Calculated results with some random noise added

Silicon incorporated on the hafnium sublattice neighboring a native oxygen interstitial (Si<sub>Hf</sub>–O<sub>i</sub>) in monoclinic HfO<sub>2</sub> (P2<sub>1</sub>/c) was studied in approximate DFT-HSE06 (remark: some electrons of Si_Hf–O_i(-4) may be the host's own; Si_Hf–O_i(-4) may not be converged; some electrons of Si_Hf(-2) may be the host's own), where its binding energy (energy cost of separating the pair) for (Si<sub>Hf</sub>-O<sub>i</sub>)′′′′ from Si<sub>Hf</sub>′′ + O<sub>i</sub>′′ equals 0.06 eV. Within approximate DFT-HSE06, niobium incorporated on the zirconium sublattice neighboring the oxygen vacancy (Nb<sub>Zr</sub>–V<sub>O</sub>) in monoclinic ZrO<sub>2</sub> is found to have an E(-2/-3) - E<sub>VBM</sub> of 4.77 eV. K migration by the interstitial mechanism in GaP (F-43m) (zinc-blende, charge +1) was studied in approximate DFT-r2SCAN, where its energy barrier for three-dimensional migration equals 1.27 eV. Gallium incorporated on the indium sublattice neighboring nitrogen incorporated on the oxygen sublattice (Ga<sub>In</sub>–N<sub>O</sub>) in bixbyite In<sub>2</sub>O<sub>3</sub> was studied in approximate DFT-HSE06, where its E(+3/+2) - E<sub>VBM</sub> equals 1.08 eV. Within approximate DFT-HSE06, N on O's site next to a vacancy of O in Cu2O (Pn-3m) is found to have a binding energy (energy cost of separating the pair) for neutral pair from neutral constituents of -0.12 eV. Silicon on the carbon site neighboring titanium incorporated on the silicon sublattice (Si<sub>C</sub>–Ti<sub>Si</sub>) in 4H-SiC was studied in approximate DFT-HSE06, where its E(0/-1) - E<sub>VBM</sub> equals 2.44 eV. Oxygen incorporated on the selenium sublattice neighboring rhenium incorporated on the tungsten sublattice (O<sub>Se</sub>–Re<sub>W</sub>) in 2H-WSe<sub>2</sub> was studied in approximate DFT-HSE06 (remark: the donor level of Re_W is probably too deep), where its binding energy (energy cost of separating the pair) for (O<sub>Se</sub>-Re<sub>W</sub>)<sup>•</sup> from O<sub>Se</sub><sup>×</sup> + Re<sub>W</sub><sup>•</sup> equals -0.2 eV. Within approximate DFT-HSE06, arsenic incorporated on the nitrogen sublattice (As<sub>N</sub>) in wurtzite AlN (remark: As_N can rearrange into a lower defect) is found to have an E(+3/+2) - E<sub>VBM</sub> of 0.32 eV. Zn on Al's site next to Zn on Al's site in alpha-Al2O3 (R-3c) was studied in approximate DFT-HSE06, where its binding energy (energy cost of separating the pair) for (Zn<sub>Al</sub>-Zn<sub>Al</sub>)<sup>•</sup> from Zn<sub>Al</sub><sup>×</sup> + Zn<sub>Al</sub><sup>•</sup> equals 0.66 eV. Beryllium incorporated on the gallium sublattice neighboring magnesium incorporated on the gallium sublattice (Be<sub>Ga</sub>–Mg<sub>Ga</sub>) in hexagonal GaN was studied in approximate DFT-HSE06, where its binding energy (energy cost of separating the pair) for neutral pair from neutral constituents equals 0.08 eV. Within approximate DFT-HSE06, aluminum incorporated on the silicon sublattice neighboring silicon on the hafnium site (Al<sub>Si</sub>–Si<sub>Hf</sub>) in HfSiO<sub>4</sub> (I4<sub>1</sub>/amd) (remark: Al_Si–Si_Hf(+1) can rearrange into a lower defect; Al_Si–Si_Hf can rearrange into a lower defect; the host may rearrange around Al_Si–Si_Hf(+1)) is found to have a binding energy (energy cost of separating the pair) for (Al<sub>Si</sub>-Si<sub>Hf</sub>)<sup>•</sup> from Al<sub>Si</sub><sup>×</sup> + Si<sub>Hf</sub><sup>•</sup> of 1.02 eV. Within approximate DFT-HSE06, copper incorporated on the gallium sublattice neighboring tin incorporated on the gallium sublattice (Cu<sub>Ga</sub>–Sn<sub>Ga</sub>) in cubic GaAs is found to have a binding energy (energy cost of separating the pair) for Fermi level at the conduction band minimum of 0.58 eV. Within approximate DFT-HSE06, Al on Ge's site next to F on O's site in α-quartz GeO2 (P3121) (remark: Al_Ge–F_O(-2) is lower with its parts further apart) is found to have a binding energy (energy cost of separating the pair) for Fermi level at the conduction band minimum of -0.73 eV. Gallium incorporated on the silicon sublattice neighboring hafnium incorporated on the silicon sublattice (Ga<sub>Si</sub>–Hf<sub>Si</sub>) in α-quartz SiO<sub>2</sub> was studied in approximate DFT-HSE06 (remark: Ga_Si–Hf_Si(-1) is lower with its parts further apart), where its binding energy (energy cost of separating the pair) for (Ga<sub>Si</sub>-Hf<sub>Si</sub>)′ from Ga<sub>Si</sub>′ + Hf<sub>Si</sub><sup>×</sup> equals -0.14 eV. Substitutional arsenic neighboring substitutional boron (As<sub>Ge</sub>–B<sub>Ge</sub>) in diamond-cubic Ge was studied in approximate DFT-HSE06, where its binding energy (energy cost of separating the pair) for neutral pair from neutral constituents equals 1.12 eV. Within approximate DFT-HSE06, substitutional oxygen neighboring substitutional phosphorus (O<sub>C</sub>–P<sub>C</sub>) in diamond (C) is found to have an E(0/-1) - E<sub>VBM</sub> of 2.61 eV. W migration by the interstitial mechanism in HfZrO4 (Pc) (ordered ferroelectric, charge +2) was studied in approximate DFT-r2SCAN, where its migration barrier along [0 0 1] equals 2.83 eV. Within approximate DFT-HSE06, F on O's site next to a vacancy of Ti in rutile TiO2 (P42/mnm) (remark: sensitive to the host's soft mode; the host may rearrange around F_O–v_Ti(0); F_O–v_Ti can rearrange into a lower defect; the host may rearrange around v_Ti(0)) is found to have a binding energy (energy cost of separating the pair) for neutral pair from neutral constituents of 1.68 eV. Silicon incorporated on the scandium sublattice neighboring zirconium incorporated on the scandium sublattice (Si<sub>Sc</sub>–Zr<sub>Sc</sub>) in C-type Sc<sub>2</sub>O<sub>3</sub> was studied in approximate DFT-HSE06, where its binding energy (energy cost of separating the pair) for (Si<sub>Sc</sub>-Zr<sub>Sc</sub>)<sup>•</sup> from Si<sub>Sc</sub><sup>•</sup> + Zr<sub>Sc</sub><sup>×</sup> equals 0.02 eV. Within approximate DFT-HSE06, O on N's site next to a vacancy of B in BN (F-43m) is found to have a binding energy (energy cost of separating the pair) for (O<sub>N</sub>-V<sub>B</sub>)<sup>×</sup> from O<sub>N</sub><sup>•</sup> + V<sub>B</sub>′ of 2.74 eV. Within approximate DFT-HSE06, interstitial manganese diffusion in tetragonal SnO (P4/nmm) (charge state +2, unpaired electrons: 5) is found to have an E<sub>m</sub> in the (0 0 1) plane of 0.62 eV. Within approximate DFT-HSE06, interstitial silver diffusion in zinc-blende ZnTe (F-43m) (charge state +1) is found to have an energy barrier for three-dimensional migration of 0.12 eV. Within approximate DFT-HSE06, interstitial tantalum diffusion in ordered crystalline InGaZnO<sub>4</sub> (P2/m) (charge state +5) (remark: The r2SCAN search in the smaller supercell gave a path whose top lies 0.4 eV above this path's highest saddle in that same cell; In r2SCAN a form with the displaced host atom further from the guest, or the host further rearranged, lies up to 1.2 eV below the lowest compact form) is found to have a migration barrier along [0 1 0] of 2.27 eV. Within approximate DFT-r2SCAN, Ga migration by the vacancy mechanism in Ni (Fm-3m) (fcc, on Ni's site, paired with a vacancy of Ni) is found to have an energy barrier for three-dimensional migration of 1.36 eV.